Rough figures, taken from calculations and perturbed at random

approximate hybrid DFT (HSE06) predicts that Zn on Si's site next to interstitial Ni in diamond cubic Si (Fd-3m) has a binding energy (positive if they attract) (Fermi level at the valence band's top) of 1.26 eV. approximate hybrid DFT (HSE06) predicts that a molybdenum–fluorine defect pair (Mo_In–Fᵢ) in bixbyite In₂O₃ (Ia3̄, no. 206) (remark: Mo_In–F_i(+2) is lower with its parts further apart; F_i can rearrange into a lower defect) has a binding energy (positive if they attract) (Fermi level at mid-gap) of 1.43 eV.